Rough figures, taken from calculations and perturbed at random.

In approximate DFT-HSE06, the binding energy (positive if they attract) (between neutral defects) associated with the P-P pair (PGe–PGe) in hexagonal GeO2 (remark: the host may rearrange around P_Ge–P_Ge(0)) is about 1.6 eV.
The approximate DFT-r2SCAN value of the metastable transition level above valence band (0/-1) for the Be-Si pair (BeB–SiB) in h-BN (P63/mmc) is about 3.97 eV.
For Nb in hcp Co at 850 K, we find the approximate DFT-r2SCAN free energy of segregation to grain boundaries to be -0.46 eV.
For MoSeS on Bi2Se3 (remark: this method failed a lab check: barrier for holes), approximate r2SCAN+rVV10 with HSE06 band edges gives the hole barrier from the lower sheet into the upper as 0.35 eV.
Within approximate HSE06+SOC, the electron barrier from the first layer into the second for a Zn0.75Cd0.25Se0.4375Te0.5625/indium phosphide heterostructure, pseudomorphic on InP(110) (remark: this method failed a lab check: barrier for electrons) comes to about -0.59 eV.
Property: transition level above valence band (0/-1); system: the N-Nb pair (NO–NbZr) in baddeleyite (ZrO2); approximate DFT-HSE06 value: 4.71 eV.
Approximate r2SCAN+rVV10 with HSE06 band edges puts the hole barrier from the lower sheet into the upper for a vertical gallium(II) sulfide/tin diselenide heterostructure of monolayers (remark: this method failed a lab check: barrier for holes) at about 0.39 eV.
Method: approximate HSE06 (Ansatz, on a learned potential's structure, mesh ang: 24); property: segregation energy per defect; structure: a Σ3 (112) twin boundary in tungsten with silicon replacing the host atom at the spacious site; value: -0.20 eV.
Note that the approximate HSE06+SOC hole barrier from the first layer into the second for an AlAsSb (Sb fraction 0.5)/gallium antimonide heterostructure, pseudomorphic on GaSb(001) is -0.64 eV.
Next is the B-Ga pair (BMg–GaMg) in MgO, where approximate DFT-HSE06 puts the metastable transition level below conduction band (+1/0) at about 1.6 eV.
